Rough figures, taken from calculations and perturbed at random

crystal & space group & case & theory & remark & result \\
\hline
wurtzite AlN & - & zinc in place of one aluminum atom beside titanium replacing an aluminum atom & approximate HSE06 & - & neutral-state association energy 2.91 eV \\
monoclinic HfO2 & - & Sr substituting for Hf next to Ba occupying one Hf site & approximate HSE06 & the host may rearrange around Ba_Hf–Sr_Hf(0); the host may rearrange around Ba_Hf(0); the host may rearrange around Sr_Hf(0) & reaction energy gain for Ba_Hf(0) + Sr_Hf(0) → Ba_Hf–Sr_Hf(0) 1.43 eV \\
Si2N2O & Cmc21 & P on Si's site next to interstitial H & approximate HSE06 & P_Si–H_i(+2) is lower with its parts further apart & binding energy for P_Si(+1) + H_i(+1) → P_Si–H_i(+2) -1.1 eV \\
wurtzite ZnO & - & F_O bound to a nearest-neighbour O vacancy in the +1 charge state & approximate r2SCAN & - & migration barrier (within the (0 0 1) plane) 2.22 eV \\